Estimates from a network trained on simulations for real and hypothetical materials (not simulated directly).

Compound; Symmetry; System; Functional; Remark; Result
Ti2NbZn; Fm-3m; (110) surface; an ML model of the study of adsorption in HSE06+D4 (starting from r2SCAN+rVV10's structures); -; H adsorption energy (HSE06+D4) -1.28 eV
Pd2AgPb; Fm-3m; (110) surface plane; ML-r2SCAN+rVV10; -; work function φ 4.53 eV
RbSnZnAs2; Cccm; -; ML-r2SCAN meta-GGA; -; elastic shear modulus 13.3 GPa
InGaAs2–amorphous Si0.2Ti0.8O2 interface; -; -; ML-r2SCAN with hybrid band edges; "a learned potential made the glass; this method failed a lab check"; CBO (insulator relative to the semiconductor) 1.74 eV
Ag3Sn(001) on scandium(III) sulfide (001); -; -; ML-r2SCAN+rVV10; this method failed a lab check; work of separation W_sep 0.70 J/m^2
ScPTe; R-3m; -; ML-r2SCAN meta-GGA; -; heat of formation -1.06 eV per atom
AlZn2InAg6S8; P1; -; ML-r2SCAN+rVV10; -; CBM effective mass 0.197 m_0
InGaAs2–amorphous Tm0.8Y0.2O1.5 interface; -; -; ML-r2SCAN with hybrid band edges; "a learned potential made the glass; this method failed a lab check; 4f levels left out"; CBO (insulator relative to the semiconductor) 2.60 eV
Zr5Ag10Cl18F12; F222; -; ML-r2SCAN+rVV10; -; elastic shear modulus 8.8 GPa
PtAl4Ge; P4/mmm; (102) surface plane; ML-r2SCAN meta-GGA; -; surface energy γ 1.08 J/m^2
F-43m AgI(110) on Fm-3m Rb2Se(110); -; -; ML-r2SCAN+rVV10 with HSE06 band edges; -; Ev(film) - Ev(substrate) -0.20 eV
Sn2MnI6; C2/m; -; ML-HSE06 hybrid DFT; -; predicted band gap 2.75 eV